Estimated by a model fitted to DFT

Within ML-HSE06, a complex of Fe replacing a Ga atom and interstitial Ga in wurtzite GaN in P63mc is found to have a binding energy (positive if they attract) (Fe_Ga(0) + Ga_i(+2) → Fe_Ga–Ga_i(+2)) of 2.41 eV. One Ba atom in place of a host Sn atom as a nearest neighbour of substitutional Ba on the Sn site in alpha-SnO in P4/nmm was studied in surrogate HSE06, where its stabilization energy of the pair in Ba_Sn(0) + Ba_Sn(0) → Ba_Sn–Ba_Sn(0) equals 0.07 eV. An oxygen atom at an interstitial site beside phosphorus in place of one nitrogen atom in BN in F-43m was studied in surrogate HSE06, where its charge-conserving binding energy for P_N(+1) + O_i(0) → P_N–O_i(+1) equals 1.5 eV. The Cu_Hf-I_O pair in HfZrO4 in Pc (an ordered alloy) was studied in ML-HSE06, where its binding energy with the Fermi level at the conduction band's bottom equals 0.82 eV. Within ML-estimated HSE06, the nearest-neighbour configuration of the Sc_In substitutional defect and substitutional Lu on the In site in c-In2O3 is found to have a charge-neutral pair binding energy of 0.04 eV. Within ML-estimated HSE06, the Be_Al-C_Al complex in corundum (Al2O3) is found to have a neutral-state association energy of 4.59 eV. Within ML-predicted HSE06, a Sb_Sc substitution next to a F_i interstitial in cubic Sc2O3 is found to have a complex binding energy for total charge +2 of -0.07 eV. The C_Zr-Te_O pair in m-ZrO2 was studied in surrogate HSE06, where its pair binding energy (C_Zr(0) + Te_O(+6) → C_Zr–Te_O(+6)) equals 3.44 eV. An extra, interstitial Mn atom next to a Si interstitial in diamond cubic Si was studied in ML-HSE06, where its defect-pair binding energy for Mn_i(0) + Si_i(0) → Mn_i–Si_i(0) equals 2.36 eV. The Ca_Ga-Sb_Ga pair in β-Ga2O3 was studied in ML-predicted HSE06, where its binding energy (positive if they attract) (Ca_Ga(-1) + Sb_Ga(+2) → Ca_Ga–Sb_Ga(+1)) equals 0.91 eV. Within ML-predicted HSE06, Nb substituting for Ga paired with the As vacancy in ZB GaAs is found to have a binding energy associated with Nb_Ga(0) + v_As(+1) → Nb_Ga–v_As(+1) of 1 eV. Within ML-predicted HSE06, N at a site normally held by O in the first coordination shell of a single Al atom replacing In in InGaZnO4 in P2/m (an ordered alloy) is found to have a binding energy with the Fermi level at the conduction band's bottom of -0.1 eV. Within surrogate HSE06, a nearest-neighbor pair of N at an O site and Be on the Ti site in anatase TiO2 is found to have a complex binding energy, Be_Ti(-2) + N_O(+7) → Be_Ti–N_O(+5) of 3.33 eV. The As_Si-Hf_Si pair in α-quartz SiO2 in P3221 was studied in estimated HSE06, where its binding energy of the pair in charge state -1 equals 0.81 eV. B on C's site next to Bi on C's site in diamond was studied in surrogate HSE06, where its energy released by the reaction B_C(-1) + Bi_C(0) → B_C–Bi_C(-1) equals 0.24 eV. A defect pair of a lanthanum atom occupying a hafnium lattice site and a vanadium interstitial in HfO2 in No. 29 was studied in ML-predicted HSE06, where its binding energy (positive if they attract) (La_Hf(0) + vanadium_i(+3) → La_Hf–vanadium_i(+3)) equals 0.38 eV. Within ML-estimated HSE06, a nearest-neighbor pair of a Ge vacancy and substitutional Te on the Ge sublattice in germanium is found to have a pair binding energy at total charge -1 of 2.42 eV. A nearest-neighbor pair of a Zn atom at an interstitial site and a Nb_Zn substitution in wurtzite ZnO in P63mc was studied in surrogate HSE06, where its binding energy (positive if they attract) (Nb_Zn(+1) + Zn_i(+2) → Nb_Zn–Zn_i(+3)) equals -0.7 eV. Within ML-predicted HSE06, interstitial F next to a Li_i interstitial in zinc-blende AlAs is found to have a E_B (neutral) of 2.5 eV. Within ML-estimated HSE06, Na on Ge's site next to interstitial Li in alpha-quartz GeO2 is found to have a Fermi-level-dependent binding energy at the host's own trapped hole's level of -0.78 eV. Hf on Mo's site next to Si on Mo's site in bulk 2H-MoS2 was studied in estimated HSE06, where its charge-conserving binding energy for Hf_Mo(-2) + Si_Mo(-1) → Hf_Mo–Si_Mo(-3) equals -0.43 eV. Ga on In's site next to Zr on In's site in zinc-blende InP was studied in ML-predicted HSE06, where its binding energy of the pair in charge state +1 equals -0.01 eV. Ga on Si's site next to Sn on Si's site in zircon, ZrSiO4 was studied in ML-predicted HSE06, where its association energy for Ga_Si(-1) + Sn_Si(0) → Ga_Si–Sn_Si(-1) equals -0.02 eV. Mn on the Al sublattice as a nearest neighbour of P substituting for Al in 2H-AlN was studied in ML-HSE06, where its complex binding energy with E_F at the valence band's top equals -1.49 eV. A complex of a C_Ce substitution and substitutional Na on the Ce sublattice in ceria (CeO2) in Fm-3m was studied in ML-HSE06, where its binding energy (positive if they attract) (C_Ce(0) + Na_Ce(0) → C_Ce–Na_Ce(0)) equals 1.37 eV. Within ML-estimated HSE06, the Fe-on-Cd substitution adjacent to the P-on-Te substitution in cubic CdTe is found to have a binding energy associated with Fe_Cd(+1) + P_Te(-1) → Fe_Cd–P_Te(0) of 0.47 eV.